Estimated by a model fitted to DFT

{"compound": "rhombohedral LaAlO3", "space_group": "R-3c", "system": "copper-fluorine pair (Cu(La)–F(i))", "method": "estimated HSE06", "remark": "shallow levels aren't counted", "acceptor ionization energy (0/−1) [eV]": 0.98}
{"compound": "β-Si3N4", "system": "zirconium-hydrogen pair (Zr(Si)–H(i))", "method": "surrogate HSE06", "remark": "shallow levels aren't counted", "trap level Et − Ev (−2/−3) [eV]": 5.54}
{"compound": "wurtzite AlN", "space_group": "P63mc", "system": "tin-zirconium pair (Sn(Al)–Zr(Al))", "method": "ML-HSE06", "remark": "shallow levels aren't counted", "acceptor ionization energy (0/−1) [eV]": 4.63}
{"compound": "zinc blende InP", "space_group": "F-43m", "system": "arsenic-zinc pair (As(In)–Zn(In))", "method": "surrogate HSE06", "remark": "shallow levels aren't counted", "acceptor ionization energy (0/−1) [eV]": 1.18}
{"compound": "HfO2", "space_group": "Pca21", "system": "Te on O's site next to interstitial C", "method": "surrogate HSE06", "remark": "shallow levels aren't counted", "trap level Et − Ev (0/−2) [eV]": 3.85}
{"compound": "rutile GeO2", "space_group": "P42/mnm", "system": "Ga on Ge's site next to Lu on Ge's site", "method": "estimated HSE06", "remark": "shallow levels aren't counted", "trap level Et − Ev (−1/−2) [eV]": 1.21}
{"compound": "bixbyite In2O3", "space_group": "Ia-3", "system": "Sn on In's site next to interstitial N", "method": "ML-HSE06", "remark": "shallow levels aren't counted", "trap level Et − Ev (+2/+1) [eV]": 1.63}
{"compound": "zinc-blende GaAs", "space_group": "F-43m", "system": "As on Ga's site next to Na on Ga's site", "method": "ML-predicted HSE06", "remark": "shallow levels aren't counted", "acceptor ionization energy (0/−1) [eV]": 1.07}
{"compound": "hafnon (HfSiO4)", "system": "lanthanum-zinc pair (La(Hf)–Zn(Hf))", "method": "surrogate HSE06", "remark": "shallow levels aren't counted", "trap level Et − Ev (−2/−3) [eV]": 1.79}
{"compound": "monoclinic Ga2O3", "system": "carbon-molybdenum pair (C(O)–Mo(Ga))", "method": "ML-predicted HSE06", "remark": "shallow levels aren't counted", "trap level Et − Ev (+1/0) [eV]": 2.9}
{"compound": "3C-SiC", "space_group": "F-43m", "system": "vacancy-cobalt pair (V(C)–Co(i))", "method": "estimated HSE06", "remark": "shallow levels aren't counted", "trap level Et − Ev (+2/+1) [eV]": 1.24}
{"compound": "HfZrO4", "space_group": "Pc", "system": "beryllium-titanium pair (Be(Zr)–Ti(Zr)), compositionally ordered alloy", "method": "ML-estimated HSE06", "remark": "shallow levels aren't counted", "trap level Et − Ev (−2/−3) [eV]": 4.17}
{"compound": "alpha-quartz SiO2", "system": "hafnium-lithium pair (Hf(Si)–Li(Si))", "method": "ML-estimated HSE06", "remark": "shallow levels aren't counted", "trap level Et − Ev (−2/−3) [eV]": 4.51}
{"compound": "zinc blende CdTe", "system": "boron-vacancy pair (B(Cd)–V(Te))", "method": "ML-estimated HSE06", "remark": "shallow levels aren't counted", "trap level Et − Ev (+3/+1) [eV]": 0.83}
{"compound": "diamond cubic Si", "space_group": "Fd-3m", "system": "interstitial Cu next to interstitial Si", "method": "ML-HSE06", "remark": "shallow levels aren't counted", "trap level Et − Ev (+2/+1) [eV]": 0.12}
{"compound": "rutile SnO2", "space_group": "P42/mnm", "system": "lanthanum-lithium pair (La(Sn)–Li(Sn))", "method": "ML-estimated HSE06", "remark": "shallow levels aren't counted", "trap level Et − Ev (+1/0) [eV]": 0.6}
{"compound": "monoclinic ZrO2", "space_group": "P21/c", "system": "tin-strontium pair (Sn(Zr)–Sr(Zr))", "method": "ML-HSE06", "remark": "shallow levels aren't counted", "trap level Et − Ev (0/−2) [eV]": 1.42}
{"compound": "sinoite (Si2N2O)", "system": "hafnium-vacancy pair (Hf(Si)–V(Si))", "method": "surrogate HSE06", "remark": "shallow levels aren't counted", "trap level Et − Ev (−3/−4) [eV]": 4.41}
{"compound": "diamond (C)", "system": "arsenic on a lattice site next to the vanadium interstitial", "method": "surrogate HSE06", "remark": "shallow levels aren't counted", "trap level Et − Ev (+2/+1) [eV]": 2.02}
{"compound": "alpha-Al2O3", "space_group": "R-3c", "system": "Fe on Al's site next to interstitial Na", "method": "estimated HSE06", "remark": "shallow levels aren't counted", "trap level Et − Ev (+2/+1) [eV]": 0.71}
{"compound": "InGaZnO4", "space_group": "P2/m", "system": "barium-vacancy pair (Ba(In)–V(Zn)), compositionally ordered alloy", "method": "surrogate HSE06", "remark": "shallow levels aren't counted", "trap level Et − Ev (−2/−3) [eV]": 1.78}
{"compound": "diamond-cubic Ge", "space_group": "Fd-3m", "system": "Ag on Ge's site next to Bi on Ge's site", "method": "ML-predicted HSE06", "remark": "shallow levels aren't counted", "acceptor ionization energy (0/−1) [eV]": 0.29}
{"compound": "molybdenite (MoS2)", "space_group": "P63/mmc", "system": "potassium-zirconium pair (K(Mo)–Zr(Mo))", "method": "estimated HSE06", "remark": "shallow levels aren't counted", "acceptor ionization energy (0/−1) [eV]": 0.3}
{"compound": "zinc blende GaP", "space_group": "F-43m", "system": "strontium-phosphorus pair (Sr(Ga)–P(i))", "method": "estimated HSE06", "remark": "shallow levels aren't counted", "trap level Et − Ev (−1/−2) [eV]": 1.74}
{"compound": "wurtzite GaN", "space_group": "P63mc", "system": "As on N's site next to Ti on Ga's site", "method": "estimated HSE06", "remark": "shallow levels aren't counted", "trap level Et − Ev (+1/0) [eV]": 2.75}
{"compound": "zincite (ZnO)", "system": "copper-copper pair (Cu(Zn)–Cu(Zn))", "method": "estimated HSE06", "remark": "shallow levels aren't counted", "trap level Et − Ev (+1/0) [eV]": 0.23}
{"compound": "cubic BAs", "space_group": "F-43m", "system": "In on B's site next to Y on B's site", "method": "surrogate HSE06", "remark": "shallow levels aren't counted", "trap level Et − Ev (+1/0) [eV]": 0.01}
{"compound": "hexagonal La2O3", "space_group": "P-3m1", "system": "Ga on La's site next to Ge on La's site", "method": "ML-predicted HSE06", "remark": "shallow levels aren't counted", "trap level Et − Ev (−1/−3) [eV]": 4.37}
{"compound": "tetragonal SrTiO3", "space_group": "I4/mcm", "system": "zirconium-chromium pair (Zr(Ti)–Cr(i))", "method": "ML-estimated HSE06", "remark": "shallow levels aren't counted", "trap level Et − Ev (+1/0) [eV]": 3.14}
{"compound": "hexagonal BN", "system": "chlorine-sodium pair (Cl(N)–Na(B))", "method": "ML-HSE06", "remark": "shallow levels aren't counted", "trap level Et − Ev (+2/+1) [eV]": 0.41}
{"compound": "cubic Y2O3", "space_group": "Ia-3", "system": "Si on Y's site next to interstitial Ni", "method": "ML-predicted HSE06", "remark": "shallow levels aren't counted", "trap level Et − Ev (−1/−2) [eV]": 5.03}
{"compound": "wurtzite BeO", "system": "yttrium-chromium pair (Y(Be)–Cr(i))", "method": "ML-estimated HSE06", "remark": "shallow levels aren't counted", "trap level Et − Ev (+1/0) [eV]": 6.97}